ML estimates for known or invented materials.

amorphous Ga64Ta25W11 oxide was studied in ML-r²SCAN+rVV10 (remark: a learned potential made the glass), where its energy of formation from the elements equals -2.32 eV per atom. Within ML-r²SCAN+rVV10, amorphous In55Hf23Zn22 oxide (remark: a learned potential made the glass) is found to have a gravimetric density of 7.33 g cm⁻³. Within an ML model of a learned potential, melt-quenched amorphous Sb₁₆Se₈₄ is found to have a specific mass of 4.61 g cm⁻³. Within ML-r²SCAN, a-SiO₂/(Ge,Ca)O_x/a-HfO₂ (Ge:Ca = 75:25 in the interlayer) (remark: a learned potential made the glass; this method failed a lab check; the HfO2 is largely crystalline) is found to have a threshold voltage shift of -0.295 V.